In place of calculations or measurements, all entries below give a machine-learned model's estimate of what the named method would yield. Some random noise has been added.

The interstitial binding energy (relative to the existing neutral cluster and a distant neutral interstitial, positive if bound) obtained with ML-predicted HSE06 for an interstitial Ag atom attached to a single S3V defect in germanium is 2.8 eV.
Q: What is the ML-predicted HSE06 pair binding energy (neutral charge states, negative if unbound) for the first-neighbour pair formed by Ca on a host lattice site and an interstitial S atom in Ge? A: 1.74 eV.
Within ML-predicted HSE06, the incremental binding energy (separate cluster and interstitial minus the combined complex, all neutral) for a vacancy with four Te on neighbouring lattice sites in Si after capturing the S interstitial comes to 0.5 eV.
At the ML-predicted HSE06 level, the sequential binding energy (energy with which the preformed neutral cluster holds one further neutral interstitial) for interstitial O added to the N3V complex in silicon is 0.9 eV.
According to ML-predicted HSE06, the neutral-pair binding energy (positive when the pair is more stable than its separate neutral parts) for a complex of Mn occupying one Si site and one Cu atom in place of a host Si atom at nearest-neighbour separation in Si equals 0.62 eV.
ML-predicted HSE06 puts the binding energy (cost of moving the two defects far apart, all species neutral) for an extra Zn atom between lattice sites adjacent to one F atom in place of a host Ge atom in SiGe at 3.34 eV.
For the Co interstitial with the Cu_i defect as its nearest neighbour in SiGe, ordered as zinc blende (the real alloy is random) (remark: all defects neutral), the pair binding energy at the ML-predicted HSE06 level of theory is 0.34 eV.
In the case of the defect in Ge made by adding a single Ta interstitial to a vacant site bordered by four P in substitutional positions, the interstitial trapping energy (energy before capture minus energy after, neutral charge states throughout) from ML-predicted HSE06 is about 3.3 eV.
Within the ML-predicted HSE06 approximation, the overall cluster binding energy (all species neutral, positive when more stable than the fully separated parts) for a vacant site bordered by three B and one Al in substitutional positions in silicon takes the value 2.7 eV.
Based on ML-predicted HSE06, the pair dissociation energy (energy needed to split the neutral pair into isolated neutral defects) for the nearest-neighbour pair of substitutional Zr on the Ge site and the Mg_Si substitutional defect in SiGe (F-43m) is estimated at 1.70 eV.
We report the ML-predicted HSE06 attachment energy (one extra neutral interstitial joining a neutral cluster, positive if bound) for interstitial C bound to a vacancy decorated with four Zn on adjacent substitutional sites in germanium as 2.54 eV.
The short answer is that the ML-predicted HSE06 interstitial trapping energy (energy before capture minus energy after, neutral charge states throughout) for one Co atom in an interstitial position attached to a vacancy with one P on neighbouring lattice sites in Si (Fd-3m) is about 4.4 eV.
ML-predicted HSE06 predicts the total binding energy (energy released on assembling the neutral cluster from isolated neutral defects) for the vacancy-dopant cluster BeTe2V in germanium to be 5.9 eV.
In this work, the neutral-pair binding energy (positive when the pair is more stable than its separate neutral parts) for F at a site normally held by Si directly beside an interstitial Ru atom in silicon at the ML-predicted HSE06 level is 2.9 eV.
Next is the 1NN complex of one W atom in place of a host Ge atom with Ru on the Ge sublattice in SiGe (F-43m) (remark: all defects neutral), where ML-predicted HSE06 puts the pair binding energy at about 0.0 eV.
For a single B atom replacing Ge adjacent to interstitial Ni in Ge, we find the ML-predicted HSE06 defect-pair binding energy (all species neutral, positive for attraction) to be about 1.2 eV.
